BaSe(100) (Fm-3m) covered by Ti5Si3(10-11) (P6_3/mcm) by ML-r2SCAN+rVV10 with HSE06 band edges (remark: this method failed a lab check) => electron Schottky barrier 0.21 eV
TeO2(100) (P4_12_12) covered by Tm(0001) (P6_3/mmc) by ML-r2SCAN+rVV10 with HSE06 band edges (remark: this method failed a lab check; 4f levels left out) => electron Schottky barrier 1.32 eV
CaS(100) (Fm-3m) covered by Ni3C(01-12) (R-3c) by ML-r2SCAN+rVV10 with HSE06 band edges (remark: this method failed a lab check) => electron Schottky barrier 0.95 eV
BaMg2As2(10-11) (P-3m1) covered by NiSi2(111) (Fm-3m) by ML-r2SCAN+rVV10 with HSE06 band edges (remark: this method failed a lab check) => electron Schottky barrier 0.62 eV
BaO(100) (Fm-3m) covered by Ti3AlC(100) (Pm-3m) by ML-r2SCAN+rVV10 with HSE06 band edges (remark: this method failed a lab check) => electron Schottky barrier 0.07 eV
CdSe(10-10) (P6_3mc) covered by ThSe(100) (Fm-3m) by ML-r2SCAN+rVV10 with HSE06 band edges (remark: this method failed a lab check) => electron Schottky barrier -0.28 eV
ZrO2(001) (P4_2/nmc) covered by ScNi2(111) (Fd-3m) by ML-r2SCAN+rVV10 with HSE06 band edges (remark: this method failed a lab check) => electron Schottky barrier 0.93 eV
Li3Sb(110) (Fm-3m) covered by TaB2(10-11) (P6/mmm), lattice match 4 by ML-r2SCAN+rVV10 with HSE06 band edges (remark: this method failed a lab check) => electron Schottky barrier 0.43 eV
CaAgAs(10-10) (P-62m) covered by NbIr(101) (P4/mmm) by ML-r2SCAN+rVV10 with HSE06 band edges (remark: this method failed a lab check) => electron Schottky barrier 0.01 eV
KO(111) (Cmce) covered by TiO(20-1) (C2/m), lattice match 2 by ML-r2SCAN+rVV10 with HSE06 band edges (remark: this method failed a lab check) => electron Schottky barrier 2.60 eV
R-3m Bi3Se4(0001) on Ia-3 AgSbF6(110) by ML-r2SCAN+rVV10 with HSE06 band edges (remark: this method failed a lab check) => electron Schottky barrier 0.85 eV
Fm-3m Pt(100) on P63mc MgTe(10-10) by ML-r2SCAN+rVV10 with HSE06 band edges (remark: this method failed a lab check) => electron Schottky barrier 1.87 eV
PbTiO3(100) (Pm-3m) covered by LaTe(100) (Fm-3m) by ML-r2SCAN+rVV10 with HSE06 band edges (remark: this method failed a lab check) => electron Schottky barrier 0.03 eV
AlSb(111)B (F-43m) covered by NbSe2(0001) (P6_3/mmc) by ML-r2SCAN+rVV10 with HSE06 band edges (remark: this method failed a lab check) => electron Schottky barrier 1.24 eV
LaTaO4(100) (P2_1/c) covered by LaCu2(0001) (P6/mmm), lattice match 3 by ML-r2SCAN+rVV10 with HSE06 band edges (remark: this method failed a lab check) => electron Schottky barrier 0.41 eV
InGaZnO4(11-20) (R3m) covered by Au(100) (Fm-3m) by ML-r2SCAN+rVV10 with HSE06 band edges (remark: this method failed a lab check) => electron Schottky barrier 0.79 eV
SrBiO3(011) (P2_1/c) covered by PtSe2(0001) (P-3m1) by ML-r2SCAN+rVV10 with HSE06 band edges (remark: this method failed a lab check) => electron Schottky barrier 0.60 eV
Fm-3m Pd(100) on I-42d AgGaSe2(110) by ML-r2SCAN+rVV10 with HSE06 band edges (remark: this method failed a lab check) => electron Schottky barrier 0.28 eV
P63/mmc NbSe2(0001) on Ia-3 Gd2O3(110) by ML-r2SCAN+rVV10 with HSE06 band edges (remark: this method failed a lab check; 4f levels left out) => electron Schottky barrier 4.15 eV
CuGaS2(101) (I-42d) covered by PdTe(10-10) (P6_3/mmc) by ML-r2SCAN+rVV10 with HSE06 band edges (remark: this method failed a lab check) => electron Schottky barrier 1.43 eV
InGaO3(11-20) (P6_3/mmc) covered by Cu3Au(110) (Pm-3m) by ML-r2SCAN+rVV10 with HSE06 band edges (remark: this method failed a lab check) => electron Schottky barrier 0.36 eV
Ba2PbO4(001) (I4/mmm) covered by Nb4AlC3(0001) (P6_3/mmc) by ML-r2SCAN+rVV10 with HSE06 band edges (remark: this method failed a lab check) => electron Schottky barrier -0.18 eV
La2Hf2O7(110) (Fd-3m) covered by YRh2(100) (Fd-3m) by ML-r2SCAN+rVV10 with HSE06 band edges (remark: this method failed a lab check) => electron Schottky barrier 1.87 eV
AgAlTe2(110) (I-42d) covered by HoHg(100) (Pm-3m) by ML-r2SCAN+rVV10 with HSE06 band edges (remark: this method failed a lab check; 4f levels left out) => electron Schottky barrier 0.74 eV
R32 Ni3Se2(10-11) on F-43m GaAs(110) by ML-r2SCAN+rVV10 with HSE06 band edges (remark: this method failed a lab check) => electron Schottky barrier 0.73 eV
Ba2NF(0001) (R-3m) covered by Pt2Si3(0001) (P6_3/mmc) by ML-r2SCAN+rVV10 with HSE06 band edges (remark: this method failed a lab check) => electron Schottky barrier 1.35 eV
GeO2(01-11) (P3_121) covered by TbZn(100) (Pm-3m), lattice match 3 by ML-r2SCAN+rVV10 with HSE06 band edges (remark: this method failed a lab check; 4f levels left out) => electron Schottky barrier 0.12 eV
SnTe(100) (Fm-3m) covered by NbAs(103) (I4_1md), lattice match 3 by ML-r2SCAN+rVV10 with HSE06 band edges (remark: this method failed a lab check) => electron Schottky barrier 0.45 eV
BaB2Se6(001) (Cmce) covered by Au(110) (Fm-3m) by ML-r2SCAN+rVV10 with HSE06 band edges (remark: this method failed a lab check) => electron Schottky barrier 1.17 eV
MgCl2(0001) (P-3m1) covered by Ni(110) (Fm-3m) by ML-r2SCAN+rVV10 with HSE06 band edges (remark: this method failed a lab check) => electron Schottky barrier 1.50 eV
MgSiAs2(100) (I-42d) covered by Pt(110) (Fm-3m) by ML-r2SCAN+rVV10 with HSE06 band edges (remark: this method failed a lab check) => electron Schottky barrier 1.02 eV
CdS(10-10) (P6_3mc) covered by Ru(0001) (P6_3/mmc) by ML-r2SCAN+rVV10 with HSE06 band edges (remark: this method failed a lab check) => electron Schottky barrier 0.17 eV